CrNb12O12 in Im-3m by ML-r2SCAN → magnetization 0.021 T
Sr$_{2}$Ag$_{4}$AuSb$_{3}$ (strontium silver gold antimonide) in P-31m by ML-r2SCAN → ε″ (interband, 3 eV) 13.7
V3RhO in C2/m by ML-r2SCAN → DOS at E$_{F}$ 0.646 per eV per atom
BaGe$_{4}$Pb$_{3}$S$_{12}$ in R-3 by ML-HSE06 → predicted band gap including spin-orbit coupling 2.54 eV
BaF$_{2}$(111)/Ag$_{2}$SiS$_{3}$(10-1) by ML-r²SCAN+rVV10 with HSE06 band edges → E$_{c}$(film) - E$_{c}$(substrate) 2.78 eV
Hf-Cu-Ga compound Hf$_{2}$CuGa$_{3}$ in R-3m by ML-r2SCAN → ε″ (interband, 3 eV) 16.1
ordered Cs$_{0.5}$K$_{0.5}$F in Imm2 by ML-r2SCAN → average speed of sound 1.93 km/s
Zn$_{8}$PRu$_{3}$Rh$_{6}$Au$_{3}$C$_{3}$ in I4mm by ML-r2SCAN → reflectance at 650 nm 55.1 %